Machine-learning estimates, not calculations

surrogate r2SCAN+rVV10 run on orthorhombic Cu₂SnTe₃ (101)/hexagonal Sc₂O₂S (0001) stack (remark: this method failed a lab check: work of separation) finished: work of interfacial separation = 0.29 J/m^2
surrogate r2SCAN+rVV10 run on γ′-Cu₃Al (021)/cubic NbO (100) stack finished: work of interfacial separation = 3.24 J/m^2
surrogate r2SCAN+rVV10 run on cubic Ca (110)/tetragonal Pt₃Ge (112) stack finished: work of interfacial separation = 3.8 J/m^2
surrogate r2SCAN+rVV10 run on cubic FeCo (110)/cubic SrTl (110) stack finished: work of interfacial separation = 2.36 J/m^2
surrogate r2SCAN+rVV10 run on cubic V₃Sb (110)/orthorhombic Cu₂GeTe₃ (010) stack finished: work of interfacial separation = 3.5 J/m^2
surrogate r2SCAN+rVV10 run on Pmn21 WTe2(001) on I4/mmm HfH2(101) finished: work of interfacial separation = 0.75 J/m^2
surrogate r2SCAN+rVV10 run on paraelectric BaAl₂O₄ (0001)/monoclinic ZnSiO₃ (100) stack finished: work of interfacial separation = 2.01 J/m^2
surrogate r2SCAN+rVV10 run on rock-salt ErAs (100)/tetragonal TiAl₃ (001) stack finished: work of interfacial separation = 1.87 J/m^2
surrogate r2SCAN+rVV10 run on fcc Pd (100)/tetragonal CrO₂ (110) stack finished: work of interfacial separation = 1.77 J/m^2
surrogate r2SCAN+rVV10 run on fcc Ag (100)/WC-type ZrTe (101̄0) stack finished: work of interfacial separation = 1 J/m^2
surrogate r2SCAN+rVV10 run on orthorhombic ZnGeN₂ (010)/trigonal GeO₂ (101̄0) stack finished: work of interfacial separation = 2.91 J/m^2
surrogate r2SCAN+rVV10 run on B2 ErMg (110)/rhombohedral Y₂C (101̄4) stack finished: work of interfacial separation = 1.76 J/m^2
surrogate r2SCAN+rVV10 run on monoclinic MoO₂ (010)/hexagonal WC (101̄1) stack finished: work of interfacial separation = 2.9 J/m^2
surrogate r2SCAN+rVV10 run on β-Ta₂N (0001)/cubic Pd₁₃Te₃ (111) stack finished: work of interfacial separation = 4.6 J/m^2
surrogate r2SCAN+rVV10 run on C15 YRh₂ (111)/rhombohedral RbTbS₂ (101̄4) stack (remark: this method failed a lab check: work of separation) finished: work of interfacial separation = 1.61 J/m^2
surrogate r2SCAN+rVV10 run on P21212 Pd7Se4(010) on P63/mmc SrAgP(10-10) (remark: this method failed a lab check: work of separation) finished: work of interfacial separation = 1.52 J/m^2
surrogate r2SCAN+rVV10 run on cubic Sc₃InN (110)/orthorhombic ZrGe₂ (021) stack finished: work of interfacial separation = 2.26 J/m^2
surrogate r2SCAN+rVV10 run on cubic Sc₃InN (111)/trigonal MgO₂H₂ (0001) stack (remark: this method failed a lab check: work of separation) finished: work of interfacial separation = 0.55 J/m^2
surrogate r2SCAN+rVV10 run on cubic RuAl (111)/cubic Ir (111) stack finished: work of interfacial separation = 4.76 J/m^2
surrogate r2SCAN+rVV10 run on hexagonal LaCu₂ (101̄1)/rhombohedral RbDyO₂ (101̄4) stack (remark: this method failed a lab check: work of separation) finished: work of interfacial separation = 1.23 J/m^2
surrogate r2SCAN+rVV10 run on cubic PtAl (110)/tetragonal SnO₂ (110) stack (remark: this method failed a lab check: work of separation) finished: work of interfacial separation = 2.05 J/m^2
surrogate r2SCAN+rVV10 run on Fd-3m TiW(100) [bcc (100)] on P6/mmm BaAg5(10-10) finished: work of interfacial separation = 2.7 J/m^2
surrogate r2SCAN+rVV10 run on cubic C (111)/cubic PbTe (100) stack finished: work of interfacial separation = 2 J/m^2
surrogate r2SCAN+rVV10 run on cubic La (111)/tetragonal FePt (101) stack finished: work of interfacial separation = 3.4 J/m^2
surrogate r2SCAN+rVV10 run on cubic PdCu₃ (100)/cubic ScSe (100) stack finished: work of interfacial separation = 1.99 J/m^2
surrogate r2SCAN+rVV10 run on Fm-3m NbC(100) on Cmcm CrB(010) finished: work of interfacial separation = 3.8 J/m^2
surrogate r2SCAN+rVV10 run on R-3 CaSnO3(10-14) on Fm-3m Rb2Se(110) finished: work of interfacial separation = 0.88 J/m^2
surrogate r2SCAN+rVV10 run on Fm-3m HfB12(111) on R-3m TlSbTe2(01-12) (remark: this method failed a lab check: work of separation) finished: work of interfacial separation = 1.03 J/m^2
surrogate r2SCAN+rVV10 run on TiO₂ (112) (I4₁/amd)/cubic BaTe (100) stack finished: work of interfacial separation = 0.45 J/m^2
surrogate r2SCAN+rVV10 run on P6/mmm BaAg5(11-21) on Cmc21 Si2N2O(100) (remark: this method failed a lab check: work of separation) finished: work of interfacial separation = 2.54 J/m^2
surrogate r2SCAN+rVV10 run on P-62m Pt2Ge(11-21) on P63/mmc AlTi4N3(0001) finished: work of interfacial separation = 5.04 J/m^2
surrogate r2SCAN+rVV10 run on paraelectric BaAl₂O₄ (0001)/tetragonal SnO (001) stack finished: work of interfacial separation = 0.44 J/m^2